Learned estimates of DFT results for known or invented materials

Formula	Symmetry	System	Method	Result
MoEr$_2$Gd$_4$O$_{12}$	P1	-	ML-r2SCAN	hole density of states mass 6.9 m_e
Ag$_2$Ga$_7$Al$_4$Hf$_4$	Pmm2	-	ML-r2SCAN	highest plasma frequency 4.78 eV
TiSnO$_4$	I4$_1$md	at a temperature of 300 K	ML-r2SCAN	lattice thermal conductivity in 100 nm grains 4.6 W/(m K)
Ga$_3$Ir$_4$Ca$_2$Sb	P-4m2	-	ML-r2SCAN	mean interband ε2 from 800 to 2500 nm 36.4
CsNaCl2	R-3m	-	ML-r2SCAN+rVV10 shifted to the HSE06 gap	efficiency of an ideal solar cell 0.5 μm thick by direct absorption 0.0 %
Tl$_2$Mn$_2$FeP$_3$O$_{12}$	C2	-	ML-r2SCAN+U shifted to the HSE06 gap	onset of direct absorption at 10 per μm 3.43 eV
Al$_7$Sr$_2$Si	P-4m2	-	ML-r2SCAN	interband ε2 (0.75 eV) 23.2
Co$_5$IrSc$_2$	Pbam	-	ML-r2SCAN	width of hyperbolic range 0.000 eV
TiLa$_2$SrO$_6$	P4$_2$/mbc	-	ML-r2SCAN shifted to the HSE06 gap	birefringence at 589 nm 0.0237
ordered Cs$_{0.5}$Rb$_{0.5}$GaH$_4$	R-3m	-	ML-r2SCAN shifted to the HSE06 gap	direct absorption at 589 nm 0.0 per μm
MnMg$_2$GeS$_4$	Pm	-	ML-r2SCAN+rVV10	Young's modulus 54 GPa
Al$_2$Cu$_2$Ni	C2/c	-	ML-r2SCAN	absorption of a small sphere in water (400 to 700 nm) 15.5 μm²/μm³